# Properties predicted by machine learning for possibly hypothetical materials (not first-principles results)

| formula | symmetry | method | estimated E_g [eV] |
|---|---|---|---|
| monoclinic CaV2O2F6 | C2 | ML-r2SCAN+U | 1.56 |